Surrogate-model predictions (not simulated directly):

Q: What does ML-r2SCAN+rVV10 give for monolayer GeS on Fe(110)?
A: The W_ad (unrelaxed) is 3.27 J/m2.